compound, space group, system, method, remark, result
InP/Al0.625Ga0.375Sb heterostructure on In0.625Al0.375As(001), -, -, ML-HSE06 + SOC, this method failed a lab check, electron barrier from the first layer into the second 0.68 eV
CuMnO3, C2/m, (001)-oriented surface, ML-r²SCAN, -, ionization potential 6.08 eV
Sc15In3TeS11, P1, (122)-oriented surface, ML-r²SCAN, -, surface energy 0.70 J/m²
Rh(111) on top of Ni2Si(100), -, -, ML-r2SCAN+rVV10, this method failed a lab check, work of separation 4.24 J/m²